Crystal, Theory, Interface energy [J/m²]
ZrB2/GaN(000-1) contact, ML-DFT (r2SCAN), 0.45
ZrN/Si(110) contact, ML-DFT (r2SCAN), 1.65
YB12/6H-SiC(000-1) contact, ML-DFT (r2SCAN), 1.58
Sc/ZnS(001) contact, ML-DFT (r2SCAN), -3.08
Rh2Si/InGaP2(001) contact, ML-DFT (r2SCAN), 0.75
ReO3/β-Ga2O3(010) contact, ML-DFT (r2SCAN), 0.94
VSn2/α-Ga2O3(0001) contact, ML-DFT (r2SCAN), 0.59
Nb on β-Ga2O3(010), ML-DFT (r2SCAN), -0.50
Na on InAs(110), ML-DFT (r2SCAN), -1.00
Be5Au/H-terminated diamond(001) contact, ML-DFT (r2SCAN), 1.69
PdTe on Ga2AsP(001), ML-DFT (r2SCAN), 0.64
Mo3Ga/4H-SiC(000-1) contact, ML-DFT (r2SCAN), 2.15
HfRh3/CdZnTe2(001) contact, ML-DFT (r2SCAN), 0.66
Ni3Si/AlAs(001) contact, ML-DFT (r2SCAN), 1.31
ZrZn2/InAlAs2(001) contact, ML-DFT (r2SCAN), 0.14
V3Si/N-terminated diamond(111) contact, ML-DFT (r2SCAN), 4.28
Pd/GaN(0001) contact, ML-DFT (r2SCAN), 0.17
Ti2Ga/AlGaAs2(110) contact, ML-DFT (r2SCAN), 0.61
CaAu5/AlN(0001) contact, ML-DFT (r2SCAN), 1.17
Fe/4H-SiC(000-1) contact, ML-DFT (r2SCAN), 4.29
ZrW2/6H-SiC(0001) contact, ML-DFT (r2SCAN), 0.50
PtSn/AlP(001) contact, ML-DFT (r2SCAN), 0.86
La3In on β-Ga2O3(001), ML-DFT (r2SCAN), -4.93
VN/diamond(111) contact, ML-DFT (r2SCAN), 3.03